Properties predicted by machine learning for real and hypothetical materials (not calculations):

ML-r2SCAN run on a-Sn₀.₄₉In₀.₂₃Ga₀.₁₆W₀.₁₂O₁.₉₂₅ (remark: a learned potential made the glass) finished: dielectric constant κ (static) = 14.6
ML-r2SCAN run on amorphous Fe51Si27Al22 oxynitride with 35% N (remark: a learned potential made the glass) finished: dielectric constant κ (static) = 11.0
ML-r2SCAN run on a-Si₀.₇₂Y₀.₁₈Ti₀.₁O₁.₉₁ (remark: a learned potential made the glass) finished: dielectric constant κ (static) = 6.82
ML-r2SCAN run on amorphous Al65Si24Ta11 oxide (remark: a learned potential made the glass) finished: dielectric constant κ (static) = 7.9
ML-r2SCAN run on a-Bi₀.₈₉Sr₀.₁₁O₁.₄₄₅ (remark: a learned potential made the glass) finished: dielectric constant κ (static) = 22.5
ML-r2SCAN run on amorphous Se74Ga26 oxynitride with 63% N (remark: a learned potential made the glass) finished: dielectric constant κ (static) = 10.0
ML-r2SCAN run on amorphous Sr51Al35P14 oxide (remark: a learned potential made the glass) finished: dielectric constant κ (static) = 10.1
ML-r2SCAN run on a-Sn₀.₆Ca₀.₄O₁.₆ (remark: a learned potential made the glass) finished: dielectric constant κ (static) = 13.8
ML-r2SCAN run on a-Sn₀.₅₆Zn₀.₂W₀.₁₄In₀.₁O₁.₈₉ (remark: a learned potential made the glass) finished: dielectric constant κ (static) = 15.0
ML-r2SCAN run on amorphous Ge30P5Se59S6 (remark: a learned potential made the glass) finished: dielectric constant κ (static) = 8.3
ML-r2SCAN run on a-HfSrOxNy (Hf:Sr = 88:12, O:N = 94:6) (remark: a learned potential made the glass) finished: dielectric constant κ (static) = 18.6
ML-r2SCAN run on a-Zn₀.₇La₀.₂₄Sn₀.₀₆O₁.₁₈ (remark: a learned potential made the glass) finished: dielectric constant κ (static) = 16.6
ML-r2SCAN run on a-Hf₀.₇₃Al₀.₁₇Lu₀.₁O₁.₈₆₅ (remark: a learned potential made the glass) finished: dielectric constant κ (static) = 17.1
ML-r2SCAN run on a-Ba₀.₆₄W₀.₂Hf₀.₁₆O₁.₅₆ (remark: a learned potential made the glass) finished: dielectric constant κ (static) = 13.8
ML-r2SCAN run on a-Lu₀.₅₃Al₀.₃₁Nb₀.₁₆O₁.₆₆ (remark: a learned potential made the glass) finished: dielectric constant κ (static) = 14.8
ML-r2SCAN run on a-Si₀.₄₆Al₀.₄Hf₀.₀₇Ti₀.₀₇O₁.₈ (remark: a learned potential made the glass) finished: dielectric constant κ (static) = 6.68
ML-r2SCAN run on a-Zn₀.₆₂In₀.₂Si₀.₁₈O₁.₂₈ (remark: a learned potential made the glass) finished: dielectric constant κ (static) = 11.7
ML-r2SCAN run on a-TaTiSiOxNy (Ta:Ti:Si = 72:22:6, O:N = 81:19) (remark: a learned potential made the glass) finished: dielectric constant κ (static) = 22.1
ML-r2SCAN run on a-Zr₀.₆₃Sr₀.₂₃Ta₀.₁₄O₁.₈₄ (remark: a learned potential made the glass) finished: dielectric constant κ (static) = 19.9
ML-r2SCAN run on a-Ge₀.₂₆Si₀.₄₂Te₀.₃₂ (remark: a learned potential made the glass) finished: dielectric constant κ (static) = 17.5
ML-r2SCAN run on a-Ta₀.₄Sb₀.₂₁Te₀.₂S₀.₁₉ (remark: a learned potential made the glass) finished: dielectric constant κ (static) = 21.7
ML-r2SCAN run on a-Zn₀.₆In₀.₂₇Ti₀.₁₃O₁.₂₆₅ (remark: a learned potential made the glass) finished: dielectric constant κ (static) = 15.9
ML-r2SCAN run on a-Te₀.₈₈La₀.₁₂O₁.₉₄ (remark: a learned potential made the glass) finished: dielectric constant κ (static) = 21.8
ML-r2SCAN run on a-Si₀.₇₃Ta₀.₂₇O₂.₁₃₅ (remark: a learned potential made the glass) finished: dielectric constant κ (static) = 6.11